# A fitted model's guesses for known or invented materials

When the CuPd(110)–Si<sub>3</sub>N<sub>4</sub>(10−10) (β-silicon nitride type) interface is calculated with ML-r2SCAN+rVV10 (remark: this method failed a lab check), the work of interfacial separation per unit area is 2.30 J/m2.